Estimates, from a fitted model

# ML-estimated enthalpy of formation ΔH_f [eV/atom]; ML-estimated volume per atom [Å³]; ML-estimated Vickers hardness [HV]; ML-estimated bulk modulus [GPa]; ML-estimated maximum zone-centre phonon frequency [meV]
CrTe2S6 -0.25 23.6 152 23 53.5
NaPd (Cmcm) -0.16 18.67 143 54 29.7
AlB3Cl12 -1.3 26.7 117 7.2 112
K4MoO5 -2.0 17.99 187 36 98.9
BrH4Al(SO4)2 -1.6 12.10 222 28 336
ZnHN -0.26 11.40 412 56 314
Ta5Al3 -0.27 16.86 1039 180 54.6
Hg6Te3H8N2O16 -0.78 13.10 161 36 261
PrNi13 -0.12 12.30 393 160 38.0
HoOBr -3.3 19.86 282 47 64.1
BrOY -3.3 20.2 297 43 65.5
Ti2CoNi -0.40 13.54 505 150 32.9
MoIn2N4 -0.14 14.43 827 130 119
CoSe0.623S0.267 -0.40 15.47 433 90 43.0
K3Al2GaH12 -0.25 14.80 143 14 237
Co(LiTe)2 -0.70 22.2 170 29 41.9
Gd5Y17Si7 -0.53 27.7 270 55 28.9
ordered Na0.5Li0.5H -0.35 11.30 99 23 96.0
NbAl0.5Cu1.5 -0.22 14.16 1070 170 51.4
MnH4AsO4 -1.2 10.53 177 37 358
NH4Al(CrO4)2 -1.7 8.98 579 80 309
Co0.6Nb0.4As2.92 -0.31 17.22 828 130 40.4
TaW2 -0.05 16.76 824 280 30.4
PrHO -2.4 14.47 630 100 133
Mn2CuIn -0.04 15.56 332 80 26.4
Mn17O18 -2.0 10.91 431 150 32.9
GdAs5 -0.55 22.8 344 56 33.8
CNi2 (#225) 0.07 9.20 755 220 89.6
Mg2Pt11 -0.31 15.33 275 230 31.5
SmIn0.94Sb0.06O2.985 -2.8 13.58 840 170 79.3
C6F4S2 -0.51 14.18 173 10 202
Ca7Si6 -0.53 24.8 438 55 45.2